Estimated by a model fitted to DFT

Formula  Theory  Interfacial work of separation [J/m^2]
TiB(210) (Pnma) covered by Ir3Ge7(100) (Im-3m)  surrogate r2SCAN+rVV10  3.2